Calculated results with some random noise added

A manganese-for-gallium substitution adjacent to an arsenic-for-nitrogen substitution (Mn<sub>Ga</sub>–As<sub>N</sub>) in wurtzite GaN was studied in approximate HSE, where its acceptor ionization energy (0/-1) equals 2.62 eV.
Within approximate HSE, a sulfur-for-oxygen substitution adjacent to a hafnium-for-silicon substitution (S<sub>O</sub>–Hf<sub>Si</sub>) in α-quartz SiO<sub>2</sub> (P3<sub>2</sub>21) (remark: some electrons of Hf_Si–S_O(-2) may be the host's own; the host may rearrange around Hf_Si–S_O(-2)) is found to have a transition level ε(0/-2) measured from the VBM of 6.42 eV.
Within approximate HSE, hydrogen at an interstitial site adjacent to a carbon-for-aluminum substitution (H<sub>i</sub>–C<sub>Al</sub>) in corundum (Al<sub>2</sub>O<sub>3</sub>) (remark: C_Al–H_i(-2) has rearranged away from the named sites; the host may rearrange around C_Al–H_i(-3)) is found to have a transition level ε(-2/-3) measured from the VBM of 6.65 eV.
A magnesium-for-zirconium substitution adjacent to a calcium-for-zirconium substitution (Mg<sub>Zr</sub>–Ca<sub>Zr</sub>) in monoclinic ZrO<sub>2</sub> (P2<sub>1</sub>/c) was studied in approximate HSE (remark: the host may rearrange around Ca_Zr–Mg_Zr(0); the host may rearrange around Ca_Zr–Mg_Zr(-1)), where its acceptor ionization energy (0/-1) equals 0.63 eV.
A phosphorus-for-silicon substitution adjacent to an arsenic-for-silicon substitution (P<sub>Si</sub>–As<sub>Si</sub>) in 4H-SiC (P6<sub>3</sub>mc) was studied in approximate HSE, where its transition level ε(+2/0) measured from the VBM equals 3.03 eV.
Within approximate HSE, Si on Hf's site next to Ti on Hf's site in HfO2 (Pca21) (remark: the host may rearrange around Si_Hf–Ti_Hf(+2)) is found to have a transition level ε(+2/+1) measured from the VBM of -0.04 eV.
A vacancy on the nitrogen sublattice adjacent to a beryllium-for-aluminum substitution (V<sub>N</sub>–Be<sub>Al</sub>) in wurtzite AlN was studied in approximate HSE, where its acceptor ionization energy (0/-1) equals 5.09 eV.